Estimates from a network trained on simulations for known or invented materials.

In0.375Ga0.625As0.0625Sb0.9375/AlSb interface grown on InAs(001) by ML-HSE06 with spin–orbit coupling (remark: this method failed a lab check) => barrier height for holes going from In0.375Ga0.625As0.0625Sb0.9375 to AlSb 0.53 eV
BaCaO2S2Si (space group P212121, #19) by ML-r2SCAN+U => hole effective mass 2.09 m0
AsO10Ta3 (space group P1, #1) by ML-r2SCAN meta-GGA => effective mass of electrons 1.03 m0
Fm-3m Ca(111) on Pm-3n Cr3Si(111) by ML-r2SCAN+rVV10 (remark: this method failed a lab check) => work per unit area to separate the interface into two free surfaces 2.43 J/m2
amorphous SiO2/HfO2 with a mixed-oxide dipole layer (75% Ta, 25% Lu) by ML-r2SCAN meta-GGA (remark: a learned potential made the glass; this method failed a lab check; the HfO2 is largely crystalline) => ΔVth -0.084 V
Ca7Cu2GaPd9Ta2 (space group R-3m, #166) by ML-r2SCAN meta-GGA => predicted Eg 0.00 eV
AlAuEr(110) surface (space group F-43m, #216) by ML-r2SCAN meta-GGA => work function Φ 3.67 eV
Cd3Ga2Li3Mg3Se14Tl3(001) surface (space group P-1, #2) by ML-r2SCAN meta-GGA => surface energy γ 0.21 J/m2
PbF2(111)/ZrGeTe4(010) interface by ML-r2SCAN+rVV10 (remark: this method failed a lab check) => work per unit area to separate the interface into two free surfaces 0.27 J/m2
AgGeS2Te (space group C2/m, #12) by ML-r2SCAN+rVV10 => incompressibility 29.3 GPa
Al8C9Si3 (space group R-3, #148) by ML-r2SCAN meta-GGA (remark: without LO-TO splitting) => maximum zone-center phonon frequency (no LO-TO splitting) 922 cm⁻¹
Al2BiGa4NdO12 (space group Cmc21, #36) by ML-r2SCAN meta-GGA => ε(0) 20.5
PmSe3Tl3(001) surface (space group P21/m, #11) by ML-r2SCAN+rVV10 (remark: 4f levels left out) => ionization potential (IP) 4.53 eV
crystalline Mg3YN4 on amorphous HfO2 by ML-r2SCAN meta-GGA (remark: a learned potential made the glass; this method failed a lab check) => metal gate effective work function 3.61 eV
AsCu3S3(210) surface (space group P213, #198) by ML-r2SCAN+rVV10 => surface energy γ 0.51 J/m2
a-Al2O3-ZrO2-B2O3-CaO (molar ratio 34.3:34.3:14.9:16.4) by ML-r2SCAN+rVV10 (remark: a learned potential made the glass) => formation energy per atom (E_form) -3.22 eV atom⁻¹
PbTiO3/YLuO3 interface grown on PrScO3(001) by an ML model of a dielectric-dependent hybrid with spin–orbit coupling (remark: this method failed a lab check) => barrier height for holes going from PbTiO3 to YLuO3 0.69 eV
HfZr3Ge4 (space group Cmmm), (041) surface by ML-r2SCAN meta-GGA => surface energy γ 1.27 J/m2
InS6SnTa (space group P312, #149) by ML-G0W0 with spin-orbit coupling => predicted Eg 1.16 eV
PbTiO3/K0.5Na0.5TaO3 interface grown on PrScO3(001) by an ML model of a dielectric-dependent hybrid with spin–orbit coupling (remark: this method failed a lab check) => barrier height for holes going from PbTiO3 to K0.5Na0.5TaO3 1.11 eV
Li2Co5GeB2 (space group P4/mbm), (201) surface by ML-r2SCAN meta-GGA => surface energy γ 1.93 J/m2
amorphous B59Hf30Si11 oxide by ML-r2SCAN+rVV10 (remark: a learned potential made the glass) => density 4.41 g/cm3
Ag8Al3In3Mg2 (space group R3m, #160) by ML-r2SCAN meta-GGA => formation enthalpy -0.05 eV atom⁻¹
a-Mo82Se16Ge2 by ML-r2SCAN+rVV10 (remark: a learned potential made the glass) => Young's modulus E 141 GPa